Surrogate-model predictions

compound & symmetry & case & theory & E$_{b}$ for Hf$_{\mathrm{Ga}}$ (q = +1) + Mg$_{\mathrm{Ga}}$ (q = 0) -> (Hf$_{\mathrm{Ga}}$-Mg$_{\mathrm{Ga}}$) (q = +1) (positive means attraction) [eV] \\
\hline
monoclinic InGaZnO$_{4}$ (indium gallium zinc oxide) & P2/m, #10 & substitutional hafnium impurity at the gallium site adjacent to a substitutional magnesium impurity at the gallium site, alloy with ordered site occupancy & estimated HSE06 hybrid DFT & 0.18 \\